Formula  Theory  Remark  Work per unit area to separate the interface into two free surfaces [J/m2]
Cu2HgSiS4(110) covered by CaGeN2(001)  ML-r²SCAN+rVV10  this method failed a lab check  1.15
Ge(111) covered by SmRh(110)  ML-r²SCAN+rVV10  this method failed a lab check  2.44